P6/mmm TiB2(0001) on R-3m Bi2Se3(0001) was studied in ML-r2SCAN+rVV10 (remark: this method failed a lab check), where its work of separation W_sep equals 2.98 J m⁻².
Within ML-r2SCAN+rVV10, P42/mnm TiO2(110) on top of R-3 MgPdF6(01-12) (remark: this method failed a lab check) is found to have a work of separation W_sep of 0.56 J m⁻².